Estimates, from a fitted model

Columns: ML-estimated melting temperature [K]; ML-estimated thermal conductivity [W/(m K)]; ML-estimated volume modulus [GPa]; ML-estimated volume per atom [Å³ per atom]; ML-estimated Young modulus [GPa]
InP0.9Sb0.1 | 1200 14.0 66 26.2 80
SrCdZrSe4 | 1400 0.88 46 27.2 55
HoCl3O12 | 510 1.89 34 13.31 39.0
K2CeBr5 | 890 0.72 17 34.3 22.4
Co0.9Fe0.1 | 1700 98 180 11.31 207
NaTb6CuSe3F15 | 1400 1.51 80 14.80 95
antimony pentafluoride (SbF5) | 370 2.57 14 15.06 34.3
Dy3Ga2 | 1500 2.83 62 25.4 87
P4/m Ba4PtGe3O12 | 1700 1.65 80 15.90 92
VPtSn | 1500 5.0 140 18.52 129
InFe3O6 | 1800 8.2 200 11.01 198
germanium monoxide (GeO) | 1000 6.4 40 15.04 74
Na17Sn4 | 770 0.97 17 30.5 20.3
F-43m Nd4NiH | 1000 0.95 51 24.9 53
P2_1/c NH3F | 290 2.49 15 8.29 22.6
SnPtS | 1500 6.3 140 19.06 160